* MoIr on InP(001): ML-r²SCAN with HSE06 band edges (remark: this method failed a lab check) Φ_Bn 0.4 eV
* VH2(111) on V3Si(100): ML-r²SCAN+rVV10 (remark: this method failed a lab check) ideal work of separation 3.2 J/m2
* Mn2O4V (Cm), (110) face, from the bulk band edges: ML-HSE06 ionization energy 4.8 eV
* interface between Cu3Au(111) and YF3(001): ML-r²SCAN+rVV10 with HSE06 band edges Φ_Bn 4.6 eV
* HfTiO4 (P2/c), (011) surface: ML-r2SCAN ionization energy 7.2 eV
* BaMo2O8Rb2 (C2/c), (100) face: ML-r2SCAN ionization energy 6.0 eV
* InP/Al0.125Ga0.875As0.75Sb0.25 interface, strained to In0.25Ga0.75As (001): ML-HSE06 + spin-orbit coupling (remark: this method failed a lab check) VBO (InP − Al0.125Ga0.875As0.75Sb0.25) -0.6 eV
* C7H7BrO (P21): ML-r²SCAN+rVV10 incompressibility 12 GPa
* In(101) on Sn-ended Zr2SnC(0001) (211 MAX structure): ML-r²SCAN+rVV10 (remark: this method failed a lab check) ideal work of separation 1.5 J/m2
* Zr5Ge3(0001) on BAs(110): ML-r²SCAN+rVV10 with HSE06 band edges (remark: this method failed a lab check) Φ_Bn 1.3 eV
* glassy zirconium hafnium aluminum oxide (Hf/(Zr+Hf+Al) = 0.25, Al/(Zr+Hf+Al) = 0.14): ML-r²SCAN with HSE06's shift (remark: a learned potential made the glass; this method failed a lab check) predicted Tauc gap energy E_T 5.2 eV
* glassy Ge–Te–Se–S (26 at.% Ge, 21 at.% Te, 41 at.% Se and 12 at.% S): ML-r²SCAN+rVV10 (remark: a learned potential made the glass) Young's modulus 16 GPa